Predictions of a model fitted to DFT for real and hypothetical materials (not calculations):

| Compound | Theory | Mass density (ρ) [g cm⁻³] |
|---|---|---|
| amorphous Si40Se52S8 | an ML model of a learned potential | 2.90 |
| amorphous Ga17As13Sb27Te6Se37 | an ML model of a learned potential | 5.25 |
| amorphous Si0.58Al0.36Y0.06O1.029N0.507 | an ML model of a learned potential | 2.92 |
| amorphous Ge12Sb10Te26S52 | an ML model of a learned potential | 3.89 |
| amorphous Si47As34Sb3Te16 | an ML model of a learned potential | 4.12 |
| amorphous Ga10As32Se58 | an ML model of a learned potential | 4.39 |
| amorphous Si26Te37Se37 | an ML model of a learned potential | 3.88 |
| amorphous Si33Al32La22Ta13 oxide | an ML model of a learned potential | 4.26 |
| amorphous Si22Te33Se45 | an ML model of a learned potential | 3.99 |
| amorphous Ge18As37Sb11Te34 | an ML model of a learned potential | 5.28 |
| amorphous As34Ga13S53 | an ML model of a learned potential | 3.31 |
| amorphous Si83Mg17 oxide | an ML model of a learned potential | 2.27 |